Calculated results with some random noise added

At the approximate HSE06 level, strontium on the zirconium site beside a Sr_Zr substitution in monoclinic ZrO2 (remark: the host may rearrange around Sr_Zr–Sr_Zr(-2); the host may rearrange around Sr_Zr(0)) shows a binding energy of the pair in charge state -2 of 1 eV. At the approximate HSE06 level, a single Ge atom replacing Si in the first coordination shell of the V_C defect in 4H-SiC shows a binding energy (positive if they attract) (between neutral defects) of 0.72 eV. According to approximate HSE06, titanium at a hafnium site next to a vacant hafnium site in hafnon, HfSiO4 (remark: Ti_Hf–v_Hf(-4) may not be converged; v_Hf(-4) may not be converged) has a charge-conserving binding energy for Ti_Hf(0) + v_Hf(-4) → Ti_Hf–v_Hf(-4) of 0.62 eV. According to approximate HSE06, the Ga-on-As substitution as a nearest neighbour of substitutional O on the As site in zinc-blende GaAs has a fixed-charge binding energy for Ga_As(0) + O_As(+1) → Ga_As–O_As(+1) of 0.79 eV. According to approximate HSE06, C on O's site next to Sn on Hf's site in monoclinic HfO2 has a binding energy (positive if they attract) (C_O(+4) + Sn_Hf(0) → C_O–Sn_Hf(+4)) of 0.87 eV. According to approximate HSE06, N on O's site next to Si on In's site in bixbyite In2O3 has a binding energy (positive if they attract) (between neutral defects) of 1.26 eV. At the approximate HSE06 level, a complex of La at a Zr site and a vacancy on the O site in HfZrO4 [Pc] (an ordered alloy) shows an association energy for La_Zr(-1) + v_O(-2) → La_Zr–v_O(-3) of 0.1 eV. According to approximate HSE06, Li occupying one Ga site immediately neighbouring Ca at a site normally held by Ga in beta-Ga2O3 [C2/m] (remark: the host may rearrange around Ca_Ga–Li_Ga(+1)) has a complex binding energy with E_F at the host's own trapped hole's level of 1.24 eV. At the approximate HSE06 level, C on Si's site next to C on Si's site in Si-I shows a binding energy of the neutral pair of -1.69 eV. At the approximate HSE06 level, the B_Al-V_Al pair in wurtzite AlN [P63mc] (remark: B_Al–v_Al can rearrange into a lower defect; v_Al can rearrange into a lower defect) shows a binding energy (positive if they attract) (B_Al(0) + v_Al(0) → B_Al–v_Al(0)) of 0.03 eV. According to approximate HSE06, a vacancy of O next to a vacancy of Si in alpha-quartz SiO2 [P3221] (remark: a lower state of v_O–v_Si(+2) may be missing; v_O–v_Si(+2) may not be converged) has a pair binding energy at total charge +2 of 3.75 eV. At the approximate HSE06 level, a single O interstitial adjacent to In substituting for Ge in diamond-cubic Ge shows an equilibrium binding energy at the conduction band's bottom of -0.28 eV. At the approximate HSE06 level, Si substituting for C as a nearest neighbour of a vacancy left by a missing C atom in C [Fd-3m] shows a Fermi-level-dependent binding energy at the valence band's top of 3.79 eV. At the approximate HSE06 level, a vacancy on the Mg site beside substitutional Li on the Mg sublattice in rock-salt MgO shows a stabilization energy of the pair in Li_Mg(-1) + v_Mg(-1) → Li_Mg–v_Mg(-2) of -0.36 eV.